Approximate values: calculated results with some random noise added.

The E_seg (relative to bulk Al0.5Ga0.5As) obtained with approximate HSE06 hybrid DFT for an interstitial fluorine atom at the interface of Al0.5Ga0.5As grown on (001)-oriented GaAs (at a coverage of 1.56 × 10¹⁴ atoms cm⁻²) is -0.11 eV.
This section concerns In in place of Ge or Si at the interface of Si0.75Ge0.25 on Si(110) (1.19×10¹⁴ per cm²) (remark: the alloy is an ordered stand-in), whose E_seg (relative to bulk Si0.75Ge0.25) in approximate HSE06 hybrid DFT is about 0.0 eV.
The entry for Te in place of Ge or Si at the interface of Si0.5Ge0.5 on Ge(001) (1.55×10¹⁴ per cm²) (remark: the alloy is an ordered stand-in) records the approximate r2SCAN meta-GGA E_seg (relative to bulk Si0.5Ge0.5) as about 0.1 eV.
Approximate HSE06 hybrid DFT energy of segregation from the germanium interior to the interface for Sn in place of Ge at the interface of GaAs on Ge(001) (1.55×10¹⁴ per cm²): -0.2 eV.
